Crystal & Method & Remark & Static dielectric constant \\
\hline
melt-quenched amorphous tellurium aluminum oxide (Te$_{0.81}$Al$_{0.19}$O$_{1.905}$) & ML-DFT-r2SCAN & a learned potential made the glass & 18 \\
melt-quenched amorphous boron lithium aluminum oxide (Li/(B+Li+Al) = 0.32, Al/(B+Li+Al) = 0.12) & ML-DFT-r2SCAN & a learned potential made the glass & 5.5 \\
melt-quenched amorphous HfGeZrSiON (17.8 at.% Hf, 14.9 at.% Ge, 1.8 at.% Zr, 1.8 at.% Si, 45.9 at.% O and 17.8 at.% N) & ML-DFT-r2SCAN & a learned potential made the glass & 16 \\
melt-quenched amorphous Te-Si-Ga-Se (22 at.% Si, 17 at.% Ga and 15 at.% Se, balance Te) & ML-DFT-r2SCAN & a learned potential made the glass & 11 \\
melt-quenched amorphous aluminum strontium hafnium oxide (Al$_{0.81}$Sr$_{0.1}$Hf$_{0.09}$O$_{1.495}$) & ML-DFT-r2SCAN & a learned potential made the glass & 10 \\
melt-quenched amorphous calcium tantalum silicon titanium oxide (Ta/(Ca+Ta+Si+Ti) = 0.24, Si/(Ca+Ta+Si+Ti) = 0.14, Ti/(Ca+Ta+Si+Ti) = 0.13) & ML-DFT-r2SCAN & a learned potential made the glass & 14 \\
melt-quenched amorphous hafnium aluminum oxide (Hf$_{0.79}$Al$_{0.21}$O$_{1.895}$) & ML-DFT-r2SCAN & a learned potential made the glass & 17 \\
melt-quenched amorphous silicon zirconium tantalum oxide (Zr/(Si+Zr+Ta) = 0.33, Ta/(Si+Zr+Ta) = 0.3) & ML-DFT-r2SCAN & a learned potential made the glass & 12 \\
amorphous Ba58La42 oxide & ML-DFT-r2SCAN & a learned potential made the glass & 20 \\
melt-quenched amorphous silicon boron aluminum phosphorus oxide (B/(Si+B+Al+P) = 0.24, Al/(Si+B+Al+P) = 0.22, P/(Si+B+Al+P) = 0.09) & ML-DFT-r2SCAN & a learned potential made the glass & 4.2 \\
melt-quenched amorphous Se-S-Ge (36 at.% S and 25 at.% Ge, balance Se) & ML-DFT-r2SCAN & a learned potential made the glass & 6.5 \\
melt-quenched amorphous silicon sodium boron oxide (Na/(Si+Na+B) = 0.29, B/(Si+Na+B) = 0.21) & ML-DFT-r2SCAN & a learned potential made the glass & 5.0 \\
amorphous Ge62Al38 oxide & ML-DFT-r2SCAN & a learned potential made the glass & 7.4 \\
melt-quenched amorphous As-Se-S (36 at.% Se and 27 at.% S, balance As) & ML-DFT-r2SCAN & a learned potential made the glass & 10 \\
melt-quenched amorphous Se-S-Si (23 at.% S and 16 at.% Si, balance Se) & ML-DFT-r2SCAN & a learned potential made the glass & 6.1 \\
melt-quenched amorphous S-In-Te-Ga (17 at.% In, 11 at.% Te and 3 at.% Ga, balance S) & ML-DFT-r2SCAN & a learned potential made the glass & 14 \\